Estimates from a network trained on simulations for known or invented materials:

AlBe5CuHgTe8(001) [P-42m]
functional: ML-r2SCAN
surface energy per unit area: 0.43 J m⁻²

tetragonal LaOF (101) deposited on SnSe (100) [Pnma]
functional: ML-r2SCAN+rVV10 with HSE06 band edges
valence band lineup (LaOF measured from SnSe): -2.74 eV